Machine-learning estimates, not calculations

At the estimated r²SCAN+rVV10 level, a tetragonal NbAs(001)/rhombohedral BaSiF6(10-10) junction (remark: this method failed a lab check: work of separation) shows an interface separation energy of 0.43 J m⁻².
According to estimated r²SCAN+rVV10, a hexagonal Pd2Ge(11-21)/cubic YPd3(111) junction has an interface separation energy of 3.02 J m⁻².
According to estimated r²SCAN+rVV10, the thortveitite-type Y2Si2O7(111)/Mg(0001) interface (remark: this method failed a lab check: a work of adhesion's change between two substrates) has a work of interfacial separation per unit area of 0.68 J m⁻².
According to estimated r²SCAN+rVV10, the orthorhombic perovskite-type CaSnO3(001)/Cr(110) interface (remark: this method failed a lab check: a work of adhesion's change between two substrates) has a work of interfacial separation per unit area of 3.22 J m⁻².
According to estimated r²SCAN+rVV10, a rhombohedral RbHoS2(10-14)/cubic InP(110) junction has an interface separation energy of 0.62 J m⁻².
According to estimated r²SCAN+rVV10, a rutile RuO2(110)/tetragonal Hf5Te4(110) junction has an interface separation energy of 2.45 J m⁻².
At the estimated r²SCAN+rVV10 level, a rhombohedral BaTiF6(11-20)/tetragonal PtS(110) junction shows an interface separation energy of 0.26 J m⁻².
According to estimated r²SCAN+rVV10, a hexagonal AlB2(10-11)/hexagonal NdGa2(10-11) junction has an interface separation energy of 2.41 J m⁻².
At the estimated r²SCAN+rVV10 level, a hexagonal Dy(0001)/rutile IrO2(110) junction shows an interface separation energy of 5.87 J m⁻².
According to estimated r²SCAN+rVV10, I41/amd Mo2N(001) on Pm-3m LaPd3(100) has an interface separation energy of 3.46 J m⁻².
According to estimated r²SCAN+rVV10, a hexagonal Dy(10-11)/tetragonal TiSb2(110) junction has an interface separation energy of 2.52 J m⁻².
At the estimated r²SCAN+rVV10 level, a cubic Laves phase HfMo2(110)/rhombohedral InF3(10-14) junction (remark: this method failed a lab check: work of separation) shows an interface separation energy of 3.25 J m⁻².
At the estimated r²SCAN+rVV10 level, a tetragonal BaTe3(001)/tetragonal BaO2(001) junction shows an interface separation energy of 0.25 J m⁻².
According to estimated r²SCAN+rVV10, a rutile IrO2(100)/orthorhombic V2C(111) junction has an interface separation energy of 5.23 J m⁻².
At the estimated r²SCAN+rVV10 level, a rhombohedral Bi2Te2Se(0001)/rock-salt MgO(100) junction shows an interface separation energy of 0.3 J m⁻².
According to estimated r²SCAN+rVV10, a cubic V3Sn(100)/fcc Pd(100) junction has an interface separation energy of 4.41 J m⁻².
According to estimated r²SCAN+rVV10, Pnma TiSi(001) on I4/mcm Ni2B(110) has an interface separation energy of 3.7 J m⁻².
According to estimated r²SCAN+rVV10, a hexagonal MnAs(10-10)/bcc Nb(110) junction has an interface separation energy of 2.92 J m⁻².
According to estimated r²SCAN+rVV10, a tetragonal Ta5Ge3(101)/α2-Ti3Al(0001) junction has an interface separation energy of 4.25 J m⁻².
According to estimated r²SCAN+rVV10, P42/mnm MoO2(100) on R-3c Al2O3(0001) (remark: this method failed a lab check: work of separation) has an interface separation energy of 0.95 J m⁻².
According to estimated r²SCAN+rVV10, a TiSi2(001) (Cmcm)/tetragonal HfSiS(001) junction has an interface separation energy of 0.84 J m⁻².
At the estimated r²SCAN+rVV10 level, Fm-3m ThP(100) on Pm-3m NdZn(100) shows an interface separation energy of 1.8 J m⁻².
According to estimated r²SCAN+rVV10, a hexagonal NbSe2(0001)/α-SrUO4(01-12) junction (remark: this method failed a lab check: work of separation) has an interface separation energy of 0.37 J m⁻².
According to estimated r²SCAN+rVV10, a cubic CuBr(110)/trigonal SnSe2(0001) junction has an interface separation energy of 0.18 J m⁻².
At the estimated r²SCAN+rVV10 level, a cubic LiBr(100)/orthorhombic YCuS2(100) junction shows an interface separation energy of 0.5 J m⁻².
At the estimated r²SCAN+rVV10 level, a chalcopyrite AgGaTe2(110)/rhombohedral CuFeO2(01-12) junction shows an interface separation energy of 0.72 J m⁻².
According to estimated r²SCAN+rVV10, a rhombohedral NiCl2(0001)/cubic C(100) junction has an interface separation energy of 0.66 J m⁻².
According to estimated r²SCAN+rVV10, I4/mcm CoSn2(110) on I4/mmm Mn2Au(103) has an interface separation energy of 2.18 J m⁻².
At the estimated r²SCAN+rVV10 level, a cubic TiIr3(110)/antifluorite K2S(110) junction (remark: this method failed a lab check: work of separation) shows an interface separation energy of 1.48 J m⁻².
According to estimated r²SCAN+rVV10, an anti-ThCr2Si2-type Gd2BiO2(103)/orthorhombic Sr2PdO3(001) junction (remark: this method failed a lab check: work of separation) has an interface separation energy of 0.96 J m⁻².
At the estimated r²SCAN+rVV10 level, the valentinite-type Sb2O3(100)/Ag(001) interface (remark: this method failed a lab check: a work of adhesion's change between two substrates) shows a work of interfacial separation per unit area of 0.45 J m⁻².
According to estimated r²SCAN+rVV10, R-3 BaSnF6(10-10) on P42/mmc PtS(101) has an interface separation energy of 0.5 J m⁻².